Estimated by a model fitted to DFT

We ran surrogate r2SCAN+rVV10 on bcc W (110) deposited on Ba3W2O9 (01-12) (remark: this method failed a lab check: work of separation) and found that its ideal work of separation is 0.94 J/m².
We ran surrogate r2SCAN+rVV10 on Fd-3m ZrMo2(111) on R-3m Ti5Al2C3(0001) and found that its ideal work of separation is 5.29 J/m².
When FeNi (101) deposited on ScPtSb (110) is calculated with surrogate r2SCAN+rVV10 (remark: this method failed a lab check: work of separation), the ideal work of separation is 2.74 J/m².
When I4/mmm Mn2Au(110) on R-3c Al2O3(0001) is calculated with surrogate r2SCAN+rVV10 (remark: this method failed a lab check: work of separation), the ideal work of separation is 1.51 J/m².
When Be (0001) on a NiGe (111) substrate is calculated with surrogate r2SCAN+rVV10 (remark: this method has passed no lab check, and failed one on pairs that react), the ideal work of separation is 2.3 J/m².
We ran surrogate r2SCAN+rVV10 on C2/m TiO(20-1) on Pnnm In4Se3(010) (remark: this method failed a lab check: work of separation) and found that its ideal work of separation is 1.19 J/m².
When tetragonal MoO2 (001) deposited on MnAl (001) is calculated with surrogate r2SCAN+rVV10, the ideal work of separation is 2.8 J/m².
We ran surrogate r2SCAN+rVV10 on Pb (111) on a MgO (001) substrate (remark: this method failed a lab check: a work of adhesion's change between two substrates) and found that its ideal work of separation is 0.43 J/m².
When Pt2Te3 (0001) deposited on Nb5N6 (0001) is calculated with surrogate r2SCAN+rVV10, the ideal work of separation is 1.45 J/m².
We ran surrogate r2SCAN+rVV10 on Na (100) deposited on BaMg2Bi2 (0001) (remark: this method failed a lab check: work of separation) and found that its ideal work of separation is 0.57 J/m².
We ran surrogate r2SCAN+rVV10 on P3221 SiO2(10-10) on I-42d CaGeN2(100) and found that its ideal work of separation is 3.66 J/m².
We ran surrogate r2SCAN+rVV10 on NdGa2 (0001) deposited on MoP (0001) and found that its ideal work of separation is 3.62 J/m².
We ran surrogate r2SCAN+rVV10 on NbSe2 (0001) deposited on AgAlSe2 (101) (remark: this method failed a lab check: work of separation) and found that its ideal work of separation is 0.33 J/m².
We ran surrogate r2SCAN+rVV10 on Al (111) deposited on Th3N4 (0001) (remark: this method failed a lab check: work of separation) and found that its ideal work of separation is 1.38 J/m².
We ran surrogate r2SCAN+rVV10 on Zr2Se (110) deposited on Hf3Si2 (110) and found that its ideal work of separation is 3.86 J/m².
When LaCu2 (0001) deposited on cubic ZnS (111)B is calculated with surrogate r2SCAN+rVV10 (remark: this method failed a lab check: work of separation), the ideal work of separation is 1.84 J/m².